Estimates for ideal, clean interfaces

YNi$_{2}$(110) grown on gold(110)
functional: ML-r²SCAN+rVV10
separation work: 3.48 J m⁻²

trinickel phosphide (110) grown on indium(001)
functional: ML-r²SCAN+rVV10
separation work: 1.94 J m⁻²

Fm-3m LaS(100) on Pnnm FeP2(101)
functional: ML-r²SCAN+rVV10
remark: this method failed a lab check: work of separation
separation work: 2.54 J m⁻²

F-43m BeTe(111)B on Fm-3m PbF2(111)
functional: ML-r²SCAN+rVV10
separation work: 0.69 J m⁻²

magnesium tungstate (11$\bar{1}$) grown on hexagonal cadmium selenide (10$\bar{1}$0)
functional: ML-r²SCAN+rVV10
separation work: 0.42 J m⁻²

TbMg(110) grown on Pd$_{4}$Se(100)
functional: ML-r²SCAN+rVV10
separation work: 3.8 J m⁻²

TmMg(100) grown on tantalum monoboride (111)
functional: ML-r²SCAN+rVV10
separation work: 3.4 J m⁻²

copper aluminum disulfide (101) grown on lanthanum rhodate (001)
functional: ML-r²SCAN+rVV10
separation work: 2.04 J m⁻²

NbRu(110) grown on PrPt$_{2}$(111)
functional: ML-r²SCAN+rVV10
separation work: 3.55 J m⁻²

Nb$_{5}$N$_{6}$(10$\bar{1}$0) grown on Sr$_{3}$BiN(100)
functional: ML-r²SCAN+rVV10
remark: this method failed a lab check: work of separation
separation work: 2.36 J m⁻²

P6/mmm HfB2(0001) on P6/mmm YSi2(11-20)
functional: ML-r²SCAN+rVV10
separation work: 3.5 J m⁻²

Fm-3m KCl(100) on I23 Bi12GeO20(100)
functional: ML-r²SCAN+rVV10
separation work: 0.39 J m⁻²